## SeP2O7 (P-42m, No. 111)
ML-r2SCAN+U and HSE06 results
largest harvesting figure: 5.24 GPa

## LiAgMgSiS4 (Pc)
ML-r2SCAN and PBEsol+U results
largest longitudinal e: 0.31 C/m²

## Sr4Ge2Sb6Rh7Au (Cmmm, No. 65)
ML-r²SCAN results
absorption of a small sphere in water (700 to 1350 nm): 7.53 μm²/μm³

## Fm-3m K2Te(111) on R-3m TlSbTe2(0001)
ML-r2SCAN+rVV10 with HSE06 band edges results
conduction offset (film less substrate): 1.57 eV